Machine-learning estimates, not calculations

Crystal & Method & Remark & Work of separation [J/m²] \\
\hline
TiN(001) on Sb2O3(100) (valentinite structure) & ML-predicted r²SCAN+rVV10 & this method failed a lab check: a work of adhesion's change between two substrates & 0.43 \\
LaTe(100)/ZnAs(100) & ML-predicted r²SCAN+rVV10 & this method failed a lab check: work of separation & 1.14 \\
Ag(111) bonded to HfSi(210) & ML-predicted r²SCAN+rVV10 & this method has passed no lab check, and failed one on pairs that react & 2.2 \\
LaS(100)/HfSe3(10-1) & ML-predicted r²SCAN+rVV10 & this method failed a lab check: work of separation & 1.78 \\
P63/mmc Hf(10-10) on P-6m2 WN(0001) & ML-predicted r²SCAN+rVV10 & - & 5.97 \\
WSi2(001)/bcc W(110) & ML-predicted r²SCAN+rVV10 & - & 4.81 \\
TmTl(110)/LaCu2(0001) & ML-predicted r²SCAN+rVV10 & - & 2.32 \\
BaAu2P4(001)/HfSiO4(101) & ML-predicted r²SCAN+rVV10 & - & 0.97 \\
P21/m HfTe3(001) on P42/mnm ZnF2(100) & ML-predicted r²SCAN+rVV10 & this method failed a lab check: work of separation & 0.25 \\
VNi3(001)/TiO2(112) (I4_1/amd) & ML-predicted r²SCAN+rVV10 & this method failed a lab check: work of separation & 1.86 \\
P63/mmc WSe2(0001) on P-3m1 Pd3P2S8(0001) & ML-predicted r²SCAN+rVV10 & - & 0.16 \\
Os(0001)/Mg(10-10) & ML-predicted r²SCAN+rVV10 & - & 2.97 \\